Predictions of a model fitted to DFT for real and hypothetical materials

Calculations on Sr2SnGeTe4 in #10 with ML-r²SCAN+rVV10 yield a mh of 0.62 m0.